Estimated by a model fitted to DFT

ML-estimated r2SCAN+rVV10 predicts that a ScPt3(111) [Pm-3m]/Fe4N(111) [Pm-3m] junction has a work of separation of 4.52 J/m².

ML-estimated r2SCAN+rVV10 predicts that Be(0001)/CeO2(110) (fluorite type) (remark: this method failed a lab check: a work of adhesion's change between two substrates) has a work of separation of 1.24 J/m².

ML-estimated r2SCAN+rVV10 predicts that a Cs(100) [Im-3m]/ThSe(100) [Fm-3m] junction has a work of separation of 0.3 J/m².

ML-estimated r2SCAN+rVV10 gives a PtSi(101) [Pnma]/Pd3S(001) [Cmcm] junction a work of separation of 2.87 J/m².

ML-estimated r2SCAN+rVV10 gives Al3Sc(111)/TaN(11−20) (ε-TaN structure) (remark: this method has passed no lab check, and failed one on pairs that react) a work of separation of 2.18 J/m².

ML-estimated r2SCAN+rVV10 gives a Nb3Si(100) [P4_2/n]/YbHg(100) [Pm-3m] junction a work of separation of 2.47 J/m².

ML-estimated r2SCAN+rVV10 predicts that a NbIr(100) [P4/mmm]/GaAs(111)B [F-43m] junction (remark: this method failed a lab check: work of separation) has a work of separation of 3.19 J/m².

ML-estimated r2SCAN+rVV10 predicts that a ZrIr3(111) [Pm-3m]/Rb2S5(001) [P2_12_12_1] junction (remark: this method failed a lab check: work of separation) has a work of separation of 2.07 J/m².